The following values are all machine-learning estimates of the named functional's results, rather than calculations or measurements. Some random noise has been added.

For the interface between Cr(110) and C-ended WC(0001) (tungsten carbide structure) containing H at 6.8 atoms per nm² (remark: this method has passed no lab check, and failed one on pairs that react), the surrogate r2SCAN+rVV10 film-substrate work of separation (including relaxation, with the impurity remaining on the surface where it is more stable) is 5.6 J/m².
We report the surrogate r2SCAN+rVV10 relaxed work of separation (impurity left on the energetically preferred surface) for Ir(001) in contact with Na2O(111) (antifluorite structure) across an interface containing 6.7 C atoms per square nanometre (remark: this method failed a lab check: a work of adhesion's change between two substrates) as 1.1 J/m2.
Estimated interfacial work of separation for O-ended delafossite-type PdCoO2(0001) coated with Fe(110), with 7.3e14 atoms/cm² of Mn at the boundary (remark: this method has passed no lab check, and failed one on pairs that react) (surrogate r2SCAN+rVV10): 3.9 J/m².
Note on an overlayer of Al(111) on Al-ended AlB2(0001) (aluminium diboride structure) with 5.4 N atoms per square nanometre at the buried interface (remark: not checked against measurements): work of adhesion (energy per area to part the interface into relaxed surfaces, leaving the impurity where the energy is lower) with surrogate r2SCAN is 1.10 J/m².
